Machine-learning estimates for materials that may not exist (not first-principles results).

barium disulfide [C2/c, monoclinic], arsenic atom occupying a sulfur lattice site by ML-DD-RSH-CAM (remark: further charges may be stable) => (1+/0) thermodynamic transition level above the valence band edge 1.13 eV
MgBe4Te5 [I-4m2, tetragonal], beryllium self-interstitial by ML-HSE06 (remark: further charges may be stable) => (1+/0) thermodynamic transition level above the valence band edge 1.90 eV
ordered InAs0.25P0.75 [P-43m, cubic], selenium atom occupying a phosphorus lattice site by ML-DD-RSH-CAM (remark: further charges may be stable) => (1+/0) thermodynamic transition level above the valence band edge 1.17 eV
MgZrN2 [I41/amd, tetragonal], sulfur atom occupying a nitrogen lattice site by ML-HSE06 (remark: further charges may be stable) => (1+/0) thermodynamic transition level above the valence band edge 1.59 eV
HfZn2PtO6 [P-4m2, tetragonal], chromium atom occupying a hafnium lattice site by ML-r2SCAN with HSE06 band edges (remark: further charges may be stable) => (1+/0) thermodynamic transition level above the valence band edge 0.76 eV
CdP2 [P21/c], P vacancy by ML-HSE06 (remark: further charges may be stable) => (1+/0) thermodynamic transition level above the valence band edge 0.65 eV
hafnium molybdate [C2/c, monoclinic], chlorine atom occupying an oxygen lattice site by ML-r2SCAN with HSE06 band edges (remark: further charges may be stable) => (1+/0) thermodynamic transition level above the valence band edge 3.17 eV
Sr2SmMgN3 [P21, monoclinic], antimony atom occupying a strontium lattice site by ML-HSE06 (remark: further charges may be stable; 4f levels left out) => (1+/0) thermodynamic transition level above the valence band edge 1.84 eV
TaVO5 [Cmcm], V vacancy by ML-HSE06 (remark: further charges may be stable) => (1+/0) thermodynamic transition level above the valence band edge 1.73 eV
ZrO2 [P21/c], Fe on Zr's site by ML-PBE0 (remark: further charges may be stable) => (1+/0) thermodynamic transition level above the valence band edge 0.67 eV
BeCdSi2P4 [I-4, tetragonal], arsenic atom occupying a silicon lattice site by ML-r2SCAN with HSE06 band edges (remark: further charges may be stable) => (1+/0) thermodynamic transition level above the valence band edge 1.59 eV
Tl2Ti(BO3)2 [R-3m, rhombohedral], chlorine atom occupying an oxygen lattice site by ML-HSE06 (remark: further charges may be stable) => (1+/0) thermodynamic transition level above the valence band edge 2.61 eV
Cs3LaF7 [Cm], F vacancy by ML-r2SCAN with HSE06 band edges (remark: further charges may be stable) => (1+/0) thermodynamic transition level above the valence band edge 2.15 eV
ZGP [I-42d, tetragonal], aluminum atom occupying a zinc lattice site by ML-r2SCAN with HSE06 band edges (remark: further charges may be stable) => (1+/0) thermodynamic transition level above the valence band edge 1.85 eV
SrMg2S3 [P-3m1], La on Sr's site by ML-r2SCAN with HSE06 band edges (remark: further charges may be stable) => (1+/0) thermodynamic transition level above the valence band edge 3.22 eV
Ga2Al2Sb3As [C2], As on Sb's site by ML-HSE06 (remark: further charges may be stable) => (1+/0) thermodynamic transition level above the valence band edge 0.01 eV